{"compound": "orthorhombic HoAl3C3", "space_group": "Pnma", "method": "ML-r2SCAN+rVV10", "bulk modulus [GPa]": 176}